formula; space group; functional; direct absorption at 589 nm [per μm]
La4In2GeIr2O14; P-1; ML-r²SCAN shifted to the HSE06 gap; 0.0
La2O2Se; P-3m1; ML-r²SCAN shifted to the HSE06 gap; 0.0
Cs2CuHgF6; I4/mmm; ML-r²SCAN shifted to the HSE06 gap; 0.0
MgSiS(WS4); C2/c; ML-r²SCAN shifted to the HSE06 gap; 4.3
EuYNbHC2O10; P-1; ML-r²SCAN shifted to the HSE06 gap; 0.0
BaCaAlGaTe5; P-3m1; ML-r²SCAN+rVV10 shifted to the HSE06 gap; 4.7
Ca2Mn2Sb3; C2/m; ML-r²SCAN+rVV10 shifted to the HSE06 gap; 24.9
SeOClF; Pca21; ML-r²SCAN shifted to the HSE06 gap; 0.0
HgPH2Se2; Cm; ML-r²SCAN+rVV10 shifted to the HSE06 gap; 0.1
MgH2S2O8; P21/c; ML-r²SCAN shifted to the HSE06 gap; 0.0
CeSe2I2; C2/m; ML-r²SCAN+rVV10 shifted to the HSE06 gap; 17.5
Cs4Ac3BiSe8; R-3m; ML-r²SCAN+rVV10 shifted to the HSE06 gap; 0.0
Mg5Ge2As6; Pbam; ML-r²SCAN+rVV10 shifted to the HSE06 gap; 12.3
CaIn2As2; P63/mmc; ML-r²SCAN shifted to the HSE06 gap; 7.2
InCrS3; Pnma; ML-r²SCAN+U shifted to the HSE06 gap; 0.0
Fr6Na3ScBi2Cl18; R3; ML-r²SCAN shifted to the HSE06 gap+SOC; 0.0